At the ML-DFT (r2SCAN) level, K$_8$HO$_3$ (space group No. 166) shows a ρλ of 71 ×10⁻¹⁶ Ω m². At the ML-DFT (r2SCAN) level, In2Te (space group I4/mmm) shows an elastic stiffness constant C$_{66}$ of 19.6 GPa. According to ML-DFT (r2SCAN), Ho4In11Pt3Rh6 (space group P1) has a reflectance (λ = 550 nm) of 51.4 %. At the ML-r2SCAN+rVV10 level, NaCrCl$_4$ (space group No. 52) shows an energy offset of the second conduction band from the first of 0.00 eV. According to ML-DFT (r2SCAN), Na$_4$Zn$_2$Si$_3$O$_{10}$ (space group No. 15) has a vibrational Helmholtz energy A$_{vib}$ at 298 K of 49 meV atom⁻¹. According to ML-DFT (r2SCAN), LaIr$_4$Sn$_6$ (space group No. 12) has a reflectance (λ = 633 nm) of 46.3 %. According to ML-DFT (r2SCAN), CuMgSbS$_4$ (space group No. 74) (300 K) has a 90% quantile of the κ$_L$-weighted phonon frequency distribution of 109 cm-1. According to ML-DFT (r2SCAN), V$_6$Cr$_5$Ga$_4$Rh$_6$ (space group No. 12) has an elastic stiffness constant C$_{66}$ of 105.6 GPa.